Surrogate-model predictions

Calculations on LaAlO$_3$(10−10) covered by K(110) with ML-predicted r²SCAN+rVV10 (remark: this method failed a lab check: a work of adhesion's change between two substrates) yield a work of separation of 0.53 J/m².
With ML-predicted r²SCAN+rVV10, we obtain for a film of cubic YSb(100) on NaTl-type LiGa(111) a work of separation of 0.74 J/m².